Output of a DFT surrogate (not simulated directly):

Calculations on monoclinic P₄S₄ (tetraphosphorus tetrasulfide) (space group C2/c) with ML-r2SCAN+rVV10 yield a B_0 of 11.6 GPa.

With ML-DFT (r2SCAN), we obtain for cubic Ir₃PdSi₄ (space group Im-3m) a B_0 of 235 GPa.

Calculations on triclinic ordered Cs₀.₅K₀.₅Bi₅S₈ (space group P-1) with ML-r2SCAN+rVV10 yield a B_0 of 31.4 GPa.

Calculations on HfTh3Fe4Si12 (space group R-3m) with ML-DFT (r2SCAN) yield a B_0 of 146 GPa.

With ML-DFT (r2SCAN), we obtain for tetragonal Ca₃Au₄Al₂ (space group P4/mbm) a B_0 of 69 GPa.

With ML-DFT (r2SCAN), we obtain for Ca2C3 (space group I-43d) a B_0 of 74 GPa.

Calculations on orthorhombic Ca₄Ge₂Bi (space group Cmcm) with ML-DFT (r2SCAN) yield a B_0 of 39.9 GPa.

With ML-DFT (r2SCAN), we obtain for tetragonal Ti₆Cd₂N (space group I4/mmm) a B_0 of 127 GPa.

With ML-DFT (r2SCAN), we obtain for YSc3As4 (space group Cmmm) a B_0 of 90 GPa.

Calculations on tetragonal LaRhSiO (space group P4/nmm) with ML-DFT (r2SCAN) yield a B_0 of 103 GPa.

Calculations on orthorhombic BaSr₃CaGa₄Sn₂O₁₅ (space group Cmcm) with ML-DFT (r2SCAN) yield a B_0 of 128 GPa.

With ML-DFT (r2SCAN), we obtain for SrAg5In7 (space group Imm2) a B_0 of 63 GPa.